{"formula": "crystalline Hf3TiC4 gate electrode on a-ZrO2", "xc": "ML-r2SCAN meta-GGA", "remark": "a learned potential made the glass", "unrelaxed work of separation [J m⁻²]": 2.12}
{"formula": "melt-quenched amorphous La–Hf–Ti–Al–O (13.5 at.% La, 11.7 at.% Hf, 5.8 at.% Ti, 5.5 at.% Al and 63.5 at.% O)", "xc": "ML-r2SCAN meta-GGA", "remark": "a learned potential made the glass", "static dielectric constant": 20.6}